Estimates for ideal, clean interfaces

{"formula": "P63/mcm Y5Ge3(10-10) on Pm-3m BaNbO3(100)", "xc": "surrogate r²SCAN+rVV10", "work of separation [J/m²]": 2.26}
{"formula": "hexagonal AlB2(10-11)/tetragonal Zr3Te(101) interface", "xc": "surrogate r²SCAN+rVV10", "work of separation [J/m²]": 2.54}
{"formula": "tetragonal CoPt(100)/C49 ZrSi2(010) interface", "xc": "surrogate r²SCAN+rVV10", "work of separation [J/m²]": 4.86}
{"formula": "β-Mn-type Mo3Al2C(110)/cubic Fe(110) interface", "xc": "surrogate r²SCAN+rVV10", "work of separation [J/m²]": 4.02}
{"formula": "B-ended aluminium diboride-type HfB2(0001)–Tl(0001) interface", "xc": "surrogate r²SCAN+rVV10", "remark": "this method has passed no lab check, and failed one on pairs that react", "work of separation [J/m²]": 1.94}
{"formula": "fcc Cu(110)/orthorhombic CaAg(111) interface", "xc": "surrogate r²SCAN+rVV10", "work of separation [J/m²]": 2.22}
{"formula": "cuprite Cu2O(110)/cubic Rb2Te(111) interface", "xc": "surrogate r²SCAN+rVV10", "work of separation [J/m²]": 1.06}
{"formula": "fluorite-type NiSi2(110)–Mo(110) interface", "xc": "surrogate r²SCAN+rVV10", "remark": "this method has passed no lab check, and failed one on pairs that react", "work of separation [J/m²]": 4.35}
{"formula": "tetragonal FePt(101)/hexagonal GaS(0001) interface", "xc": "surrogate r²SCAN+rVV10", "remark": "this method failed a lab check: work of separation", "work of separation [J/m²]": 0.72}
{"formula": "hexagonal Nb3S4(10-10)/cubic InSb(110) interface", "xc": "surrogate r²SCAN+rVV10", "remark": "this method failed a lab check: work of separation", "work of separation [J/m²]": 1.15}
{"formula": "Fm-3m ThP(100) on P-3m1 Ta2C(01-11)", "xc": "surrogate r²SCAN+rVV10", "work of separation [J/m²]": 2.27}
{"formula": "α-MoGe2(100)/orthorhombic Y4C5(010) interface", "xc": "surrogate r²SCAN+rVV10", "work of separation [J/m²]": 2.21}
{"formula": "cubic NbC(100)/C15 YPt2(110) interface", "xc": "surrogate r²SCAN+rVV10", "work of separation [J/m²]": 2.68}
{"formula": "cubic ScS(100)/cubic Co2MnSi(111) interface", "xc": "surrogate r²SCAN+rVV10", "work of separation [J/m²]": 2.35}
{"formula": "trigonal IrGe4(0001)/hexagonal NiSb(10-10) interface", "xc": "surrogate r²SCAN+rVV10", "work of separation [J/m²]": 1.66}
{"formula": "Co2Si-type Ni2Si(100)–Au(001) interface", "xc": "surrogate r²SCAN+rVV10", "remark": "this method has passed no lab check, and failed one on pairs that react", "work of separation [J/m²]": 2.68}
{"formula": "C15 YRh2(111)/pyrite-type PdSb2(111) interface", "xc": "surrogate r²SCAN+rVV10", "work of separation [J/m²]": 3.43}
{"formula": "δ-NbN(100)/tetragonal Ba2CaWO6(110) interface", "xc": "surrogate r²SCAN+rVV10", "remark": "this method failed a lab check: work of separation", "work of separation [J/m²]": 2.15}
{"formula": "cubic LaNi2(110)/monoclinic Nb2Se(001) interface", "xc": "surrogate r²SCAN+rVV10", "work of separation [J/m²]": 2.02}
{"formula": "orthorhombic PtGe2(110)/cubic BaSnO3(110) interface", "xc": "surrogate r²SCAN+rVV10", "remark": "this method failed a lab check: work of separation", "work of separation [J/m²]": 1.6}
{"formula": "Pnma HfSi(210) on Fm-3m SrO(100)", "xc": "surrogate r²SCAN+rVV10", "remark": "this method failed a lab check: work of separation", "work of separation [J/m²]": 1.14}
{"formula": "La(001) on TiN(110) (rock salt structure)", "xc": "surrogate r²SCAN+rVV10", "remark": "this method has passed no lab check, and failed one on pairs that react", "work of separation [J/m²]": 2.78}
{"formula": "hexagonal WC(11-20)/rock-salt TbTe(100) interface", "xc": "surrogate r²SCAN+rVV10", "work of separation [J/m²]": 2.07}
{"formula": "β′-NbRu(110)/fcc Rh(100) interface", "xc": "surrogate r²SCAN+rVV10", "work of separation [J/m²]": 6.13}
{"formula": "orthorhombic KO(010)/tetragonal Ga2AsP(100) [zincblende (110)] interface", "xc": "surrogate r²SCAN+rVV10", "work of separation [J/m²]": 0.47}
{"formula": "TiO2(100) (rutile type)–CuPd(110) interface", "xc": "surrogate r²SCAN+rVV10", "remark": "this method failed a lab check: a work of adhesion's change between two substrates", "work of separation [J/m²]": 0.77}
{"formula": "hexagonal ZrNi3(0001)/hexagonal Ru(0001) interface", "xc": "surrogate r²SCAN+rVV10", "work of separation [J/m²]": 5.24}
{"formula": "fcc Au(111)/C15 ZrW2(110) interface", "xc": "surrogate r²SCAN+rVV10", "work of separation [J/m²]": 4.23}
{"formula": "hexagonal YCu5(10-10)/fcc Pb(111) interface", "xc": "surrogate r²SCAN+rVV10", "work of separation [J/m²]": 1.82}
{"formula": "monoclinic Bi2Se3O10(100)/cubic GeTe(111) interface", "xc": "surrogate r²SCAN+rVV10", "work of separation [J/m²]": 0.39}
{"formula": "CrB-type NiB(010)/cuprite Cu2O(110) interface", "xc": "surrogate r²SCAN+rVV10", "remark": "this method failed a lab check: work of separation", "work of separation [J/m²]": 2.02}
{"formula": "orthorhombic Y3Ge4(001)/antiperovskite Ti3InN(111) interface", "xc": "surrogate r²SCAN+rVV10", "work of separation [J/m²]": 2.49}